README: all listed values are machine-learned estimates of what the stated method would give and should not be cited as calculations or measurements. Some random noise has been added.

This section concerns a defect pair of a missing O atom and an Au dopant on a Be site in wurtzite BeO, whose binding energy (positive means attraction) for neutral pair from neutral constituents in ML-estimated HSE06 is 7.4 eV.
The ML-estimated HSE06 functional places the association energy (energy released on pairing) for neutral pair from neutral constituents for the Na–Na complex ($\mathrm{Na_{i}}$–$\mathrm{Na_{i}}$) in CuAu-type In$_{0.5}$Ga$_{0.5}$As (alloy in an ordered configuration) at 0.7 eV.
For the binding energy (positive if they attract) (between neutral defects) of the Ta–Pt complex (Ta_Ti–Pt_i) in rutile (titanium dioxide), ML-estimated HSE06 yields about 0.2 eV.
The short answer is that the ML-estimated HSE06 binding energy (positive if they attract) (between neutral defects) for a P substitutional on Be next to a Sb substitutional on Be in bromellite (beryllium monoxide) is 1.4 eV.
Here the binding energy Eb (neutral pair from neutral constituents, isolated defects minus complex) for the Cl-Zr pair (Cl(N)–Zr(i)) in gallium nitride (GaN) is given by ML-estimated HSE06 as about -0.90 eV.
ML-estimated HSE06 | Hf on C's site next to In on C's site in C (Fd-3m) | binding energy (positive if they attract) (between neutral defects) | 0.7 eV
